# Properties predicted by machine learning

When GaCrGeO6 (P42nm) is calculated with ML-r²SCAN, the spectral reflectance R(λ) at 550 nm is 19.5 %.

We ran ML-r²SCAN on Ca₂IrNPt (P4/mmm, tetragonal) and found that its spectral reflectance R(λ) at 550 nm is 60.0 %.

When In₂MgNbPt₄Sn₂ (R3̄, rhombohedral) is calculated with ML-r²SCAN, the spectral reflectance R(λ) at 550 nm is 54.7 %.

We ran ML-r²SCAN on Al₃In₄Sc (I4/mmm, tetragonal) and found that its spectral reflectance R(λ) at 550 nm is 76.3 %.

When Hf2MgN (Cmcm) is calculated with ML-r²SCAN, the spectral reflectance R(λ) at 550 nm is 51.9 %.

We ran ML-r²SCAN on Se₃SrZr₂ (P6/mmm, hexagonal) and found that its spectral reflectance R(λ) at 550 nm is 38.4 %.

We ran ML-r²SCAN on GaNi₄Si₃Sr₂ (P4̄m2, tetragonal) and found that its spectral reflectance R(λ) at 550 nm is 57.2 %.

When LaNiSb2 (I4/mmm) is calculated with ML-r²SCAN, the spectral reflectance R(λ) at 550 nm is 43.3 %.